Ra2ZrZn6I4O20 (space group P4_2/n, no. 86) by ML-r2SCAN+SOC -> valence spin splitting 0.0 meV
Pb2HgO2ICl (space group Cm, no. 8) by ML-r2SCAN+SOC -> valence spin splitting 27.4 meV
Ca3MoO6 (space group P21/c) by ML-r2SCAN+SOC -> valence spin splitting 0.0 meV
AlB3NS2Cl5 (space group P-1, no. 2) by ML-r2SCAN+SOC -> valence spin splitting 0.0 meV
K2W3O8(IO3)4 (space group P-1) by ML-r2SCAN+SOC -> valence spin splitting 0.0 meV
Na2CaBa(PO4)2 (space group P21/c) by ML-r2SCAN+SOC -> valence spin splitting 0.0 meV
TlO (space group I4/mcm, no. 140) by ML-r2SCAN+SOC -> valence spin splitting 0.0 meV
Zn2GaNbN4 (space group Pmn2_1, no. 31) by ML-r2SCAN+SOC -> valence spin splitting 0.4 meV
Cs3VSe2Po2 (space group Cmm2, no. 35) by ML-r2SCAN+SOC -> valence spin splitting 2.1 meV
Fr3Pb2GeF9 (space group P-1, no. 2) by ML-r2SCAN+SOC -> valence spin splitting 0.0 meV
RbBa3SbO6 (space group R-3c, no. 167) by ML-r2SCAN+SOC -> valence spin splitting 0.0 meV
AgAlTeSe (space group I212121) by ML-r2SCAN+SOC -> valence spin splitting 26.4 meV
TlSrIO6 (space group P312, no. 149) by ML-r2SCAN+SOC -> valence spin splitting 18.8 meV
C13H9ClFCsO (space group Cc, no. 9) by ML-r2SCAN+SOC -> valence spin splitting 0.1 meV
C8H6BeBr2O (space group P-1) by ML-r2SCAN+SOC -> valence spin splitting 0.0 meV
GaIn4P5 (space group Imm2, no. 44) by ML-r2SCAN+SOC -> valence spin splitting 0.0 meV
CaAgAs (space group P6_3mc, no. 186) by ML-r2SCAN+SOC -> valence spin splitting 1.7 meV
Na2(CH3)H2 (space group Cm, no. 8) by ML-r2SCAN+SOC -> valence spin splitting 0.0 meV
ScAlTiO5 (space group P-1, no. 2) by ML-r2SCAN+SOC -> valence spin splitting 0.0 meV
Na2BeO2 (space group P2_1/c, no. 14) by ML-r2SCAN+SOC -> valence spin splitting 0.0 meV
Tl2ZnF4 (space group I4/mmm, no. 139) by ML-r2SCAN+SOC -> valence spin splitting 0.0 meV
FrICl2 (space group R-3m, no. 166) by ML-r2SCAN+SOC -> valence spin splitting 0.0 meV
Rb3CdI4F12 (space group I4, no. 79) by ML-r2SCAN+SOC -> valence spin splitting 5.6 meV
SSe (space group P2_12_12_1, no. 19) by ML-r2SCAN+SOC -> valence spin splitting 11.2 meV